Formula  Space group  Case  Functional  Remark  Result
MoCuP<sub>4</sub>O<sub>14</sub>  #1  -  ML-r²SCAN+U and HSE06  -  strongest infrared line's intensity 3741 km/mol
AgAlTe2  I-42d  Sb on Te's site  ML-HSE06  further charges may be stable  transition level below conduction band (0/-1) 1.52 eV
Ga<sub>2</sub>MnCu<sub>6</sub>  #12  -  ML-r²SCAN  -  resistivity times mean free path along best axis 10.1 ×10⁻¹⁶ Ω m²
Zr3Hf4Al  R-3m  -  ML-r²SCAN  -  interband ε2 (2 eV) 20.3